Values estimated by a neural network (not calculations):

BeP4Zn (P4_1) by ML-r2SCANh → static k value 9.1